Output of a DFT surrogate for real and hypothetical materials (not simulated directly)

formula; symmetry; case; theory; remark; result
CaHgSi2Sb4; No. 82; -; ML-r2SCANh; -; ion-clamped dielectric constant 13.3
UReN2; No. 62; -; ML-r2SCAN meta-GGA; -; ΔHf -1.02 eV atom⁻¹
Mo-doped Al at 700 K; -; -; ML-r2SCAN meta-GGA; -; free energy change per solute atom on segregation from the bulk to grain boundaries -0.34 eV
CaAl2S3O; No. 1; -; ML-r2SCAN meta-GGA; -; orientation-averaged linear expansion coefficient α(300 K) 9.5 ppm/K
Cu2CdGeSe2S2; C2; Pr on Cd's site, in the growth that favours it most; ML-r2SCAN with HSE06 band edges; further charges may be stable; formation energy with the Fermi level at midgap 1.39 eV
NaTi17Ta3C14O10; No. 164; (0001) face; ML-r2SCAN meta-GGA; -; electron work function 2.27 eV
NaAcSe2; No. 166; (10-14) face, from the bulk band edges; ML-HSE06 hybrid DFT; -; valence band maximum below the vacuum level 5.35 eV
Mg3Nb2O8; No. 174; Mg and Nb on each other's sites, charge: 0; ML-r2SCAN meta-GGA; -; site-exchange energy for two neighboring atoms 2.38 eV
CdAl2Ga; P4/mmm; (100) surface; ML-r2SCAN+rVV10; -; surface energy γ 0.84 J/m2
V2AlC/3C-SiC(001); -; -; ML-r2SCAN with HSE06 band edges; this method failed a lab check; n-type barrier height 0.30 eV
ZnTe; P63mc; Zn on Te's site; ML-r2SCAN with HSE06 band edges; further charges may be stable; (0/+1) thermodynamic transition level above the valence band edge 0.83 eV
La2Ga6Al; No. 164; -; ML-r2SCAN meta-GGA; -; orientation-averaged linear expansion coefficient α(300 K) 15.7 ppm/K
amorphous Si53Mg36B11 oxynitride with 35% N; -; -; ML-r2SCAN+rVV10; a learned potential made the glass; material density 2.74 g/cm³
junction between Ga0.5625In0.4375P and In0.4375Al0.3125Ga0.25P (substrate: GaAs(110)); -; -; ML-HSE06+SOC; this method failed a lab check; ΔEc (In0.4375Al0.3125Ga0.25P relative to In0.4375Ga0.5625P) 0.06 eV
Tm9ScHgOs3; P3m1; -; ML-r2SCAN meta-GGA; -; ωp 1.60 eV
CrTa3N4; No. 187; (0001) face; ML-r2SCAN meta-GGA; -; electron work function 4.83 eV